Estimated by a model fitted to DFT

formula  method  remark  work of separation [J m⁻²]
Pr(0001) [P63/mmc] on a Ta(110) [Im-3m] substrate  estimated r2SCAN+rVV10  -  2.88
NbIr(110) [P4/mmm] on a Co2FeAl(100) [Fm-3m] substrate  estimated r2SCAN+rVV10  -  6.13
Pm-3m HfIr3(100) on P63/mcm Hf5Al3N(10-10)  estimated r2SCAN+rVV10  -  6.1
Co(0001) [P63/mmc] on a BaCO3(100) [Pnma] substrate  estimated r2SCAN+rVV10  this method failed a lab check: work of separation  0.51
Pnnm Ti2Se(100) on Fm-3m Pt(111)  estimated r2SCAN+rVV10  -  4.56
Au(100) [Fm-3m] on an Al(100) [Fm-3m] substrate  estimated r2SCAN+rVV10  -  3
In(101)/N-terminated Ta2N(0001)  estimated r2SCAN+rVV10  this method has passed no lab check, and failed one on pairs that react  1.13
Fm-3m SrF2(110) on I-42d CaGeN2(110)  estimated r2SCAN+rVV10  -  0.71
Pbcn Rh2O3(100) on Cmc21 Bi2GeO5(100)  estimated r2SCAN+rVV10  -  2.11
TiAl(101)/diamond-structured C(110)  estimated r2SCAN+rVV10  this method failed its lab check  4.77
HfIr3(100) [Pm-3m] on a Pd4Se(001) [P-421c] substrate  estimated r2SCAN+rVV10  -  4.7
P-3m1 BaMg2As2(10-11) on P63mc GaN(10-10)  estimated r2SCAN+rVV10  -  0.97
Pt(110) [Fm-3m] on an In2Si2O7(110) [C2/m] substrate  estimated r2SCAN+rVV10  this method failed a lab check: work of separation  1.48
Cu(111)/α-silicon nitride-structured Si3N4(0001)  estimated r2SCAN+rVV10  this method failed its lab check  1.75
BeO(11-20) [P63mc] on a CdS(10-10) [P63mc] substrate  estimated r2SCAN+rVV10  -  0.31
MgB2(10-11) [P6/mmm] on a Si3Ge(112) [P-4m2] [diamond structure (110)] substrate  estimated r2SCAN+rVV10  this method failed a lab check: work of separation  2.18
Sc(0001)/WO3(001)  estimated r2SCAN+rVV10  this method failed a lab check: a work of adhesion's change between two substrates  4.02
P63mc MoN(11-20) on C2/m Pt3Si(110)  estimated r2SCAN+rVV10  -  3.66
Nb3B4(001) [Immm] on an AlB2(0001) [P6/mmm] substrate  estimated r2SCAN+rVV10  -  4.76
SrTl(110) [Pm-3m] on a CsF(100) [Fm-3m] substrate  estimated r2SCAN+rVV10  this method failed a lab check: work of separation  0.45
CoAl(110)/ZnWO4(010)  estimated r2SCAN+rVV10  this method failed a lab check: a work of adhesion's change between two substrates  1.25
YbSi2(10-11) [P6/mmm] on a NiB(111) [Cmcm] substrate  estimated r2SCAN+rVV10  -  2.39
YAg(110) [Pm-3m] on a PrMg2(110) [Fd-3m] substrate  estimated r2SCAN+rVV10  -  1.98
AgGaSe2(103) [I-42d] on a CsBr(110) [Pm-3m] substrate  estimated r2SCAN+rVV10  -  0.27
Hf3Ge2(100) [P4/mbm] on a Pt(100) [Fm-3m] substrate  estimated r2SCAN+rVV10  -  5.61
Na3OCl(110) [Pm-3m] on a LaTaO4(001) [P21/c] substrate  estimated r2SCAN+rVV10  -  1.4
Pnma PdSi(101) on P-6m2 LiPd(10-11)  estimated r2SCAN+rVV10  -  2.47
Ca3Ti2O7(100) [Cmc21] on a NdAlO3(01-12) [R-3c] substrate  estimated r2SCAN+rVV10  -  1.52
Au(111) on LaGaO3(120) (orthorhombic perovskite structure)  estimated r2SCAN+rVV10  this method failed a lab check: a work of adhesion's change between two substrates  0.87
Co(10-10) [P63/mmc] on a PrCd(100) [Pm-3m] substrate  estimated r2SCAN+rVV10  -  3.55
I-42m Cu2HgSiTe4(001) on R-3m KLaS2(10-14)  estimated r2SCAN+rVV10  -  0.59
Sc4C3(100) [I-43d] on a TaON(100) [P21/c] substrate  estimated r2SCAN+rVV10  -  2.47